Properties predicted by machine learning for materials that may not exist:

[ML-r2SCAN] Hf5TaAlCN5 in P4/mmm, No. 123: bulk elastic modulus = 268 GPa
[ML-r2SCAN] largely disordered LaRu deposited on a-Al2O3 (remark: a learned potential made the glass; this method failed a lab check): effective work function of the metal on the dielectric = 3.19 eV
[ML-r2SCAN+rVV10 with HSE06 band edges] Fdd2 Sr3P4(010) on P42/mnm SnO2(100): barrier height for holes going from Sr3P4 to SnO2 = 3.19 eV
[ML-r2SCAN+rVV10] RuAl(110) on Re-ended ReB2(0001) (rhenium diboride structure) (remark: this method failed a lab check): ideal work of separation = 5.09 J/m²
[ML-DD-RSH-CAM with spin-orbit coupling] GdCo3CuO5 in C2/c: estimated band gap Eg = 3.36 eV
[ML-r2SCAN+rVV10 with HSE06 band edges] C4H4CaO6 in C2/c, H vacancy (remark: further charges may be stable): ε(0/+1) − Ev = 1.93 eV
[ML-r2SCAN] (Zr,P)Ox-inserted amorphous SiO2/HfO2 (inserted cations: 75% Zr, 25% P) (remark: a learned potential made the glass; this method failed a lab check; the HfO2 is largely crystalline): change in threshold voltage = -0.179 V
[ML-r2SCAN] CoGaO3 in C2/c, No. 15, (100) slab: ionization potential = 6.23 eV
[ML-r2SCAN+rVV10] amorphous Te58Ge21As21 (remark: a learned potential made the glass): mass per unit volume = 5.29 g/cc
[ML-r2SCAN+rVV10] BiBr3 homobilayer (remark: this method failed a lab check): W_sep = 0.179 J/m²
[ML-r2SCAN with hybrid band edges] a-ErPrO3–GaN interface (remark: a learned potential made the glass; this method failed a lab check; 4f levels left out): CBO (barrier for electrons) = 1.42 eV
[ML-HSE06] TiPtGe in F-43m, No. 216, Al substituting for Ge (Al_Ge) (remark: further charges may be stable): ε(0/+1) − Ev = 0.01 eV
[ML-r2SCAN+rVV10] CsAgVO6 in C2, No. 5: CBM effective mass = 9.7 m₀
[ML-r2SCAN+rVV10 with HSE06 band edges] Ba(110) on ZnF2(110) (rutile structure): n-type Schottky barrier = 0.34 eV
[ML-r2SCAN+rVV10 with HSE06 band edges] Bi2Te3 monolayer/Nb(110) interface (remark: this method failed a lab check): n-type Schottky barrier = -0.62 eV
[ML-r2SCAN] NdRe2 in P63/mmc, (10-10) surface: work function φ = 2.80 eV
[ML-r2SCAN] PbYO2 in R-3m, No. 166, neutral O vacancy (V_O), O-rich limit: defect formation energy = 5.03 eV
[ML-r2SCAN+rVV10 with HSE06 band edges] MoOS in P-6m2, Nb on Mo's site (remark: further charges may be stable): ε(-1/0) − Ev = 0.15 eV
[ML-r2SCAN+rVV10] amorphous In37Se32Te31 (remark: a learned potential made the glass): mass per unit volume = 5.57 g/cc
[ML-r2SCAN] ErSb/BeTe(110) stack: interfacial energy = -0.04 J/m²
[ML-r2SCAN] Ta15Nb3Cr2Mo18Os2 in P4/mmm: Drude plasma frequency = 5.70 eV
[ML-r2SCAN+rVV10] Fd-3m Si(100) deposited on Pm-3m TlCl(110), lattice match 2 (remark: this method failed a lab check): ideal work of separation = 0.84 J/m²
[ML-r2SCAN] BaAu2Zn2 in P4/nmm: shear modulus of elasticity = 14.4 GPa
[ML-r2SCAN+rVV10] PdISe homobilayer (remark: this method failed a lab check): W_sep = 0.381 J/m²
[ML-r2SCAN0] RuGe in P213: electronic dielectric constant = 22.0
[ML-r2SCAN+rVV10] amorphous ZrO2-BaO-Al2O3 (molar ratio 78.4:18.6:3.1) (remark: a learned potential made the glass): energy of formation from the elements = -3.59 eV atom⁻¹
[ML-r2SCAN with HSE06 band edges] Cu2ZnSnS4 in I-4, Sb on Sn's site (remark: further charges may be stable): ε(0/+1) − Ev = 0.66 eV
[ML-r2SCAN] Hf15Zr12Ga2Rh in I4/mmm, No. 139, (110) slab: work function φ = 3.93 eV
[ML-r2SCAN+rVV10 on a learned potential's paths] YGa2S4 in R-3m, No. 166, S diffusion via vacancies, path: the easiest: migration barrier = 1.11 eV
[ML-r2SCAN+rVV10] amorphous Ta2O5-PbO-La2O3 (molar ratio 32.2:60.1:7.7) (remark: a learned potential made the glass): E-modulus = 50.4 GPa
[ML-r2SCAN+rVV10 with HSE06 band edges] Im-3m V(100) on Pnma SrCaSi(001) (remark: this method failed a lab check): n-type Schottky barrier = 0.33 eV
[ML-r2SCAN+rVV10] SrPdAs in P63/mmc: estimated band gap Eg = 0.00 eV